Estimated by a model fitted to DFT

At the estimated HSE level, Au on Si's site next to B on Si's site in 3C-SiC (F-43m) (remark: shallow levels aren't counted) shows a transition level ε(-/2-) measured from the VBM of 1.33 eV.

According to ML-estimated HSE, the La–N complex (La_Hf–N_i) in monoclinic hafnia (P21/c) (remark: shallow levels aren't counted) has a transition level ε(0/-) measured from the VBM of 2.84 eV.

According to ML-estimated HSE, the Nb–Li complex (Nb_Si–Li_i) in α-quartz silica (remark: shallow levels aren't counted) has a transition level ε(+/0) measured from the VBM of 4.59 eV.

According to surrogate HSE, N on O's site next to interstitial Cl in rutile TiO2 (P42/mnm) (remark: shallow levels aren't counted) has a transition level ε(-/2-) measured from the VBM of 2.97 eV.

According to estimated HSE, the C–N complex (CGa–NAs) in gallium arsenide (GaAs) (remark: shallow levels aren't counted) has a transition level ε(0/-) measured from the VBM of 0.98 eV.

At the ML-estimated HSE level, the Hf–Be complex (Hf_Al–Be_i) in corundum (aluminum oxide) (remark: shallow levels aren't counted) shows a transition level ε(+/0) measured from the VBM of 6.57 eV.

At the ML-HSE level, the Fe–Li complex (Fe_Sc–Li_i) in cubic scandia (remark: shallow levels aren't counted) shows a transition level ε(3+/2+) measured from the VBM of 0.24 eV.

According to ML-estimated HSE, the Y–O complex (Y_Si–O_i) in β-silicon nitride (remark: shallow levels aren't counted) has a transition level ε(-/2-) measured from the VBM of 3.33 eV.